A fitted model's guesses for materials that may not exist.

ML-r2SCAN predicts that FrSbTeO<sub>6</sub> (Imma) (at 300 K) has a heat-capacity-weighted anharmonic phonon linewidth as a percentage of frequency of 1.78.